Estimates for ideal, clean interfaces

{"formula": "Cmcm LaRh(001) on P4/mmm CoPt(001)", "xc": "estimated r2SCAN+rVV10", "interface separation energy [J/m2]": 3.5}
{"formula": "thorium disulfide (100)/aluminum antimonide (100) interface", "xc": "estimated r2SCAN+rVV10", "interface separation energy [J/m2]": 0.9}